# Surrogate-model predictions for real and hypothetical materials

1. Cu2BP7F24 (Pm, No. 6): ML-HSE06+D3 formation energy -2.36 eV per atom